# ML estimates for possibly hypothetical materials (not simulated directly)

Compound & Space group & Functional & Result \\
\hline
rhombohedral gallium germanide (Ga$_{6}$Ge$_{5}$) & #167 & ML-DD-RSH-CAM with spin-orbit coupling & estimated band gap 0.57 eV \\
rhombohedral magnesium yttrium telluride (MgYTe$_{2}$) & #166 & ML-r2SCAN+rVV10 & plasma frequency 3.90 eV \\
Na3TmSi2O7 & #173 & ML-DFT (r2SCAN) & mean electron effective mass 0.50 electron masses \\
monoclinic C$_{4}$H$_{10}$N$_{4}$Si & #4 & ML-DFT (r2SCAN) & mean lattice thermal conductivity with one isotope of each element at 300 K by the Boltzmann equation in r2SCAN 1.42 W/(m K) \\